Neural-network predictions for known or invented materials (not first-principles results)

Calculations on Fe2Pd3AgZn2Y4 in C2 with ML-r2SCAN yield an energetic preference for ferromagnetism over the lowest-lying alternative ordering of -12 meV per magnetic atom. Calculations on K2CaS2O6 in R-3, no. 148 with ML-r2SCAN+rVV10 yield a density ρ of 2.7 g cm⁻³. Calculations on YCeO2Br2 in P4mm, no. 99 with ML-r2SCAN+rVV10 shifted to the HSE06 gap yield a direct-transition absorption coefficient α(589 nm) of 0 per μm. With ML-r2SCAN+rVV10 shifted to the HSE06 gap, we obtain for AgSbSe2 in R-3m, no. 166 an index of refraction n for 589 nm light of 6.1. With ML-r2SCAN+rVV10, we obtain for AgZn2InSe4 in Cm an average speed of sound of 2.0 km/s. With ML-r2SCAN, we obtain for TaSr3N3 in Cmcm, no. 63 a polaron binding energy E_p (holes) of 77 meV. With ML-revTPSS, we obtain for Co21Nb2B6 in Fm-3m, no. 225 a largest site-resolved magnetic moment of 1.5 μ_B. Calculations on ZrSc6Mn2 in C2/m with ML-r2SCAN yield a lowest plasma frequency ω_p of 1.2 eV.